Output of a DFT surrogate for real and hypothetical materials:

ScCdSbTe (P4/mmm, no. 123) by ML-r²SCAN+rVV10 => E_f -0.69 eV atom⁻¹
Rb2V3Ge4O2F25 (Pc, no. 7) by ML-HSE06 => predicted band-gap energy 3.56 eV
La2PtBi2 (Immm) by ML-r2SCAN => bulk modulus K 65 GPa
BaYAuTe3 (Cmcm) by ML-r²SCAN+rVV10 => m_e* 0.62 m_0
CoPN2 (010) (Fdd2, no. 43) by ML-r²SCAN+rVV10 => ionization energy 5.32 eV
K2SnSe2 (P21/c) by ML-HSE06 => predicted band-gap energy 1.93 eV
PtTe/1L MoSSe (Se side down) contact by ML-r²SCAN+rVV10 => unrelaxed work of separation W_sep 0.34 J m-2
amorphous N89Fe11 oxide by ML-r²SCAN with HSE06's shift (remark: a learned potential made the glass; this method failed a lab check) => predicted optical band gap (Tauc) 4.11 eV
Hf2Mn13Co8B6 (Fm-3m, no. 225) by ML-r2SCAN => predicted band-gap energy 0.00 eV
amorphous HfO2 with a crystalline Nb3Al overlayer by ML-r2SCAN (remark: a learned potential made the glass) => unrelaxed work of separation 2.79 J m-2
Ba6Zn2SbAs3O18 (P1, no. 1) by ML-r²SCANh => static relative permittivity 15.2
Mg3Pa2O8 (Cmce, no. 64), at 300 K by ML-r2SCAN => κ_lat without phonon-isotope scattering 5.4 W/(m K)